Calculated results with some random noise added

At the approximate HSE level, a C_O-Ca_Al pair in α-Al₂O₃ (space group R3̄c) (remark: C_O–Ca_Al(+5) may not be converged; C_O(+6) may not be converged) shows a binding energy (positive if they attract) (C_O(+6) + Ca_Al(-1) → C_O–Ca_Al(+5)) of 5.33 eV.
At the approximate HSE level, a Nb_Zr-Si_Zr pair in baddeleyite (ZrO₂) (remark: some electrons of Nb_Zr–Si_Zr(-2) may be the host's own) shows a binding energy (positive if they attract) (Nb_Zr(-1) + Si_Zr(-1) → Nb_Zr–Si_Zr(-2)) of 0 eV.
At the approximate HSE level, a N_O-N_O pair in baddeleyite-type HfO₂ shows a binding energy (positive if they attract) (between neutral defects) of 1.23 eV.
At the approximate HSE level, Al on Ge's site next to Al on Ge's site in diamond-cubic Ge (space group Fd-3m) (remark: Al_Ge–Al_Ge(0) may not be converged) shows a binding energy (positive if they attract) (Fermi level at the valence band's top) of -0.06 eV.